# A fitted model's guesses for possibly hypothetical materials (not calculations)

According to ML-r²SCAN+rVV10 with HSE06 band edges, the rhombohedral RbLaS2(10-11)/ε-GaSe(0001) heterojunction has a valence-band edge of RbLaS2 above that of GaSe of 0.00 eV. At the ML-r2SCAN level, non-crystalline silicon calcium aluminum oxynitride (Ca/(Si+Ca+Al) = 0.28, Al/(Si+Ca+Al) = 0.25, N/(N+O) = 0.28) (remark: a learned potential made the glass) shows a static dielectric constant of 9.0. According to ML-HSE06, Sn2Ba2AsP23S2 (P21/c, #14) has an E_form of -0.30 eV per atom. At the ML-r2SCAN level, the (101) surface of Ga3Au2Co (P4/mmm, #123) shows a work function Φ of 4.57 eV. At the ML-r²SCAN+rVV10 level, the NiTe2–PtS2 monolayer interface shows a Wad (unrelaxed) of 0.30 J/m2. According to ML-r2SCAN, one iridium and one selenium atom with their lattice sites swapped in Ir2Se3 (iridium sesquiselenide) (Pbcn, #60) (charge: 0) has a ΔE for site exchange of a nearby atom pair of 4.44 eV. At the ML-r²SCAN+rVV10 level, non-crystalline H0.32B0.29Pt0.22C0.17 (mass density 1.753 g cm⁻³) (remark: a learned potential made the glass) shows a ΔEf of -0.05 eV per atom. At the ML-r²SCAN+rVV10 level, RuAl(110) on top of LaScO3(010) (remark: this method failed a lab check) shows an interfacial work of separation of 1.52 J/m2. At the ML-HSE06 level, HfAsRuO6 (P-31c, #163) shows an estimated energy gap of 1.71 eV. At the ML-r2SCAN level, Ta3Pt on a HfSiO4 substrate (remark: a learned potential made the glass; this method failed a lab check) shows an effective metal work function of 4.20 eV. At the ML-r²SCAN+rVV10 level, VMn2S6 (C2/m, #12) shows a plasma frequency of 1.60 eV. According to ML-r2SCAN, a dilute Al solute in Cu (Fm-3m) has a solution energy relative to the elemental solute of -0.76 eV. At the ML-r²SCAN+U level, Cr2Ba2OSe2F2 (I4/mmm, #139) (remark: without LO-TO splitting) shows a maximum zone-center phonon frequency (no LO-TO splitting) of 409 cm^-1. According to ML-HSE06, ordered Mg0.6Hg0.4Se (Imm2, #44) has an estimated energy gap of 1.63 eV. At the ML-HSE06 level, TiNpO5 (Cmcm, #63) shows an estimated energy gap of 3.15 eV. At the ML-r2SCAN level, Ti7ThO16 (P1, #1) shows an estimated energy gap of 2.95 eV.